Machine-learning estimates, not calculations

* trigonal Sc₂C(011̄1) on CaFe2O4-type SrY₂O₄(001): ML-estimated r2SCAN+rVV10 (remark: this method failed a lab check: work of separation) work of separation 1.48 J m⁻²
* hexagonal Sr(101̄0) on hexagonal Tm(0001): ML-estimated r2SCAN+rVV10 work of separation 1.44 J m⁻²
* hexagonal Tm(0001) on D022 NbGa₃(101): ML-estimated r2SCAN+rVV10 work of separation 3.17 J m⁻²
* Pnma CsPbBr3(010) on P-3m1 CaZn2As2(10-11): ML-estimated r2SCAN+rVV10 work of separation 0.52 J m⁻²
* monoclinic TaSb₂(201̄) on trigonal SrMg₂Sb₂(101̄1): ML-estimated r2SCAN+rVV10 (remark: this method failed a lab check: work of separation) work of separation 0.7 J m⁻²
* monoclinic Ti₈Se₃(001) on orthorhombic Ir₃Si₄(100): ML-estimated r2SCAN+rVV10 work of separation 3.33 J m⁻²
* Pnma Co2Si(101) on P6/mmm ZrB2(11-20): ML-estimated r2SCAN+rVV10 work of separation 4.99 J m⁻²
* tetragonal CoPt(001) on monoclinic AlNbO₄(201̄): ML-estimated r2SCAN+rVV10 (remark: this method failed a lab check: work of separation) work of separation 0.88 J m⁻²
* monoclinic CoGe(001) on SiC(111)B [F4̄3m]: ML-estimated r2SCAN+rVV10 (remark: this method failed a lab check: work of separation) work of separation 3.62 J m⁻²
* tetragonal TeO₂(101) on rhombohedral RbSmSe₂(101̄4): ML-estimated r2SCAN+rVV10 work of separation 0.73 J m⁻²
* tetragonal Rb₂HgO₂(001) on trigonal SrZn₂P₂(101̄1): ML-estimated r2SCAN+rVV10 work of separation 0.39 J m⁻²
* rhombohedral SrCN₂(011̄2) on tetragonal AlGaAs₂(001) [zincblende (100)]: ML-estimated r2SCAN+rVV10 work of separation 0.79 J m⁻²
* cubic RbCaF₃(110) on cubic CdTe(110): ML-estimated r2SCAN+rVV10 work of separation 0.63 J m⁻²
* orthorhombic ScAlO₃(001) on orthorhombic antiperovskite Sr₃SiO(100): ML-estimated r2SCAN+rVV10 work of separation 0.97 J m⁻²
* I4/mmm MoSi2(101) on I41/amd Mg2NF(101): ML-estimated r2SCAN+rVV10 (remark: this method failed a lab check: work of separation) work of separation 1.01 J m⁻²
* cubic YPt₃(111) on tetragonal TaO₂(101): ML-estimated r2SCAN+rVV10 work of separation 2.95 J m⁻²